Surrogate-model predictions

the DyH2(110) [Fm-3m]/Cu2SiS3(010) [Cc] interface was studied in estimated r²SCAN+rVV10 (remark: this method failed a lab check: work of separation), where its work per unit area to separate the interface into two free surfaces equals 1.76 J/m².
Within estimated r²SCAN+rVV10, the KNbO3(010) [Amm2]/Na2O(110) [Fm-3m] interface is found to have a work per unit area to separate the interface into two free surfaces of 1.63 J/m².
Within estimated r²SCAN+rVV10, the Co2AlSi2(01-11) [P-3m1]/Cs2Se3(010) [Cmc2_1] interface (remark: this method failed a lab check: work of separation) is found to have a work per unit area to separate the interface into two free surfaces of 0.59 J/m².
Pm-3m SrHg(100) on Fm-3m CaSe(100) was studied in estimated r²SCAN+rVV10 (remark: this method failed a lab check: work of separation), where its work per unit area to separate the interface into two free surfaces equals 0.53 J/m².
the Mg(0001) [P6_3/mmc]/WSe2(0001) [P6_3/mmc] interface was studied in estimated r²SCAN+rVV10 (remark: this method failed a lab check: work of separation), where its work per unit area to separate the interface into two free surfaces equals 0.33 J/m².
the Ti5Si3(10-10) [P6_3/mcm]/C(110) [Fd-3m] interface was studied in estimated r²SCAN+rVV10 (remark: this method failed a lab check: work of separation), where its work per unit area to separate the interface into two free surfaces equals 5.88 J/m².
the Zr5Si3(10-10) [P6_3/mcm]/Al(111) [Fm-3m] interface was studied in estimated r²SCAN+rVV10, where its work per unit area to separate the interface into two free surfaces equals 3.28 J/m².
the LuIr2(100) [Fd-3m]/InN(10-10) [P6_3mc] interface was studied in estimated r²SCAN+rVV10 (remark: this method failed a lab check: work of separation), where its work per unit area to separate the interface into two free surfaces equals 2.66 J/m².
Within estimated r²SCAN+rVV10, the FeNi3(100) [Pm-3m]/Nb3B4(001) [Immm] interface is found to have a work per unit area to separate the interface into two free surfaces of 4.62 J/m².
the Pt2Si3(0001) [P6_3/mmc]/TiSe2(0001) [P-3m1] interface was studied in estimated r²SCAN+rVV10, where its work per unit area to separate the interface into two free surfaces equals 0.72 J/m².
the LaCrO3(110) [Pnma]/GaN(111)A [F-43m] interface was studied in estimated r²SCAN+rVV10, where its work per unit area to separate the interface into two free surfaces equals 2.6 J/m².
Within estimated r²SCAN+rVV10, the TaMoN(001) [P4/nmm]/PtIn2(110) [Fm-3m] interface is found to have a work per unit area to separate the interface into two free surfaces of 1.42 J/m².
a Pd(001)/V2O5(001) stack was studied in estimated r²SCAN+rVV10 (remark: this method failed a lab check: a work of adhesion's change between two substrates), where its reversible work per unit area to separate the interface into two free surfaces equals 0.98 J/m².
Within estimated r²SCAN+rVV10, the ScPt(110) [Pm-3m]/GaAs(110) [F-43m] interface (remark: this method failed a lab check: work of separation) is found to have a work per unit area to separate the interface into two free surfaces of 1.88 J/m².
Within estimated r²SCAN+rVV10, the KZnF3(110) [Pm-3m]/CdSnP2(100) [I-42d] interface is found to have a work per unit area to separate the interface into two free surfaces of 0.62 J/m².
P4132 Ta3Al2C(100) on Im-3m Mo(110) was studied in estimated r²SCAN+rVV10, where its work per unit area to separate the interface into two free surfaces equals 4.72 J/m².
Within estimated r²SCAN+rVV10, the NbAs(103) [I4_1md]/BaMg2P2(0001) [P-3m1] interface (remark: this method failed a lab check: work of separation) is found to have a work per unit area to separate the interface into two free surfaces of 1.07 J/m².
the CoAl(100) [Pm-3m]/ZnTe(100) [F-43m] interface was studied in estimated r²SCAN+rVV10 (remark: this method failed a lab check: work of separation), where its work per unit area to separate the interface into two free surfaces equals 2.65 J/m².
the CaPtO3(010) [Cmcm]/AlN(10-10) [P6_3mc] interface was studied in estimated r²SCAN+rVV10, where its work per unit area to separate the interface into two free surfaces equals 1.66 J/m².
the Sb2Te(0001) [P-3m1]/Nb3Te(100) [Pm-3n] interface was studied in estimated r²SCAN+rVV10, where its work per unit area to separate the interface into two free surfaces equals 2.16 J/m².
Within estimated r²SCAN+rVV10, P63/mmc AuSn(10-10) on Fm-3m PbS(111) (remark: this method failed a lab check: work of separation) is found to have a work per unit area to separate the interface into two free surfaces of 0.51 J/m².
Within estimated r²SCAN+rVV10, C2 Ni5Ge3(100) on Pmmn CuTe(001) is found to have a work per unit area to separate the interface into two free surfaces of 1.2 J/m².
Within estimated r²SCAN+rVV10, the NaHF2(01-12) [R-3m]/RbTbSe2(10-11) [R-3m] interface is found to have a work per unit area to separate the interface into two free surfaces of 0.36 J/m².
Within estimated r²SCAN+rVV10, Pnma GdAlO3(100) on P4/nmm SrHCl(001) is found to have a work per unit area to separate the interface into two free surfaces of 0.36 J/m².
the PtGe(011) [Pnma]/TaO2(110) [P4_2/mnm] interface was studied in estimated r²SCAN+rVV10, where its work per unit area to separate the interface into two free surfaces equals 1.14 J/m².
the TiAl(101) [P4/mmm]/NbO(100) [Pm-3m] interface was studied in estimated r²SCAN+rVV10, where its work per unit area to separate the interface into two free surfaces equals 3.6 J/m².
the La(100) [Fm-3m]/TiGa3(101) [I4/mmm] interface was studied in estimated r²SCAN+rVV10, where its work per unit area to separate the interface into two free surfaces equals 2.74 J/m².
the TiAl3(112) [I4/mmm]/Cu2ZnGeS4(001) [I-42m] interface was studied in estimated r²SCAN+rVV10 (remark: this method failed a lab check: work of separation), where its work per unit area to separate the interface into two free surfaces equals 1.48 J/m².
the ThN(100) [Fm-3m]/Re(0001) [P6_3/mmc] interface was studied in estimated r²SCAN+rVV10, where its work per unit area to separate the interface into two free surfaces equals 2.92 J/m².
C2/m CuAl(11-2) on Pm-3m YAg(110) was studied in estimated r²SCAN+rVV10, where its work per unit area to separate the interface into two free surfaces equals 2.6 J/m².
the Na2PtO2(011) [Immm]/GeSe(100) [Pnma] interface was studied in estimated r²SCAN+rVV10, where its work per unit area to separate the interface into two free surfaces equals 0.52 J/m².
the Cr2AlC(0001) [P6_3/mmc]/AlTi4N3(0001) [P6_3/mmc] interface was studied in estimated r²SCAN+rVV10, where its work per unit area to separate the interface into two free surfaces equals 5.6 J/m².